Estimates, from a fitted model

For each compound: ML-estimated band gap [eV]; ML-estimated ε_0
Hg₇Ta₄K₁₉H₁₉Se₁₉N₄ = 2.0 9.6
CaSeF = 2.0 9.8
Mn₀.₃Zn₀.₇GeN₂ = 2.8 10.7
SnBa₀.₇₅Mg₀.₂₅S₃ = 2.4 12.9
Sm₂.₄Ce₀.₆S₄ = 1.2 19.3
HgBr₁.₈₅Cl₀.₁₅ = 3.3 14.1
HoFe0.7Cr0.3O3 = 1.9 23.4
SrSe₀.₂₅S₀.₇₅O₄ = 6.2 10.4
NaSbSeS = 1.5 26.9
WSe₁.₁₉Te₀.₈₁ = 1.2 14.1
Li₂SWO₆ = 4.5 8.3
Pb₀.₉₆Ag₀.₀₄Se = 0.27 245
Ga₀.₀₂In₁.₉₈Se₃ = 1.8 12.7
NbSn₀.₉₅Ge₀.₀₅Ir = 0.9 29.2
Li₀.₉₈Na₀.₀₂HC₂O₂ = 3.9 4.79
Ir₂ReVSr₄O₁₃ = 0.8 21.7